Approximate values from a learned model for materials that may not exist (not calculations)

Sr3ZrMn2O5S2 (I-4m2) | ML-r²SCAN | specific heat capacity at constant volume c$_{V}$ (T = 298 K) 0.46 J/g·K
Ca6Si9SnP2Rh12 (P4/mmm) | ML-r²SCAN | formation energy per atom including spin-orbit coupling -1.0 eV/atom
amorphous 65.9TeO$_{2}$-18Nb$_{2}$O$_{5}$-14.4TiO$_{2}$-1.8Ta$_{2}$O$_{5}$ (mol%) | ML-r2SCAN with HSE06's shift (remark: a learned potential made the glass; this method failed a lab check) | refractive index at 633 nm 2.21
Au3BaSn (P21/m) | ML-r²SCAN | ratio of absorption cross-section to particle volume for a small sphere suspended in water at wavelengths of 700 to 1350 nm 5.2 μm²/μm³
Ag$_{3}$Bi$_{2}$Cs$_{3}$ (R-3m, no. 166) | ML-HSE | predicted minimum direct band gap 1.8 eV
Rh$_{2}$ZnZr (Pmmn, no. 59) | ML-r²SCAN | product of resistivity and electron mean free path along the most favourable axis 17 ×10⁻¹⁶ Ω m²
Al$_{6}$Ba$_{4}$O$_{13}$ (Iba2, no. 45) | ML-r²SCAN | average elastic wave velocity v$_{m}$ 3.7 km/s
Sr2Cu3AuSb4 (P-4m2) | ML-r²SCAN | v$_{F}$,rms 7.9 ×10⁵ m/s
Bi3Te2Cl10 (P-1) | ML-r2SCAN+rVV10 shifted to the HSE06 gap | η$_{max}$ of an ideal 0.5 μm thick solar cell (direct transitions only) 23 %
As$_{2}$RbSrTe (Fdd2, no. 43) | ML-r2SCAN+rVV10 shifted to the HSE06 gap | η$_{max}$ of an ideal 0.5 μm thick solar cell (direct transitions only) 24 %
Ag$_{8}$PbS$_{11}$SiW (P6$_{3}$mc, no. 186) | ML-r²SCAN | abs(d$_{h}$) 1.4 pC/N
Al2In2SiAg4IrSe11 (I-4) | ML-r2SCAN+rVV10 and r2SCAN | intensity of the strongest IR band 969 km/mol